triclinic C₂₈H₄₆Li₂N₄ in P1̄ was studied in ML-r²SCAN+rVV10, where its mean electron mass equals 5.8 m_e.
Within ML-DFT-r2SCAN, tetragonal Al2 In1 K1 Te4 in I422 is found to have a mean electron mass of 0.39 m_e.
BiMnVO5 in P21/c was studied in ML-r²SCAN+U, where its mean electron mass equals 5.2 m_e.
Within ML-r²SCAN+rVV10, Pb3Au6N4O19 in Pmn21 is found to have a mean electron mass of 1.43 m_e.
Within ML-HSE06 + SOC, orthorhombic Cu1 S4 Sc1 Zr1 in Imma is found to have a mean electron mass of 0.34 m_e.
monoclinic sodium bismuth sulfide in C2/m was studied in ML-r²SCAN+rVV10, without spin-orbit coupling, over all directions, where its mean electron mass equals 0.273 m_e.
Sn13H17FO4Mo in P21 was studied in ML-r²SCAN+rVV10, where its mean electron mass equals 1.53 m_e.
Within ML-DFT-r2SCAN, orthorhombic chlorine in Cmce is found to have a mean electron mass of 2.71 m_e.
Within ML-DFT-r2SCAN, orthorhombic Cu1 H4 K2 Li1 in Fddd is found to have a mean electron mass of 0.59 m_e.
Within ML-r²SCAN+rVV10, monoclinic I6 Sc1 Y1 in C2 is found to have a mean electron mass of 2.04 m_e.
Within ML-r²SCAN+rVV10, monoclinic H₁₄C₁₉Cl₂O₃ in P2₁ is found to have a mean electron mass of 8.7 m_e.
Within ML-DFT-r2SCAN, monoclinic Na2 O6 Te1 Zn2 in C2/m is found to have a mean electron mass of 0.40 m_e.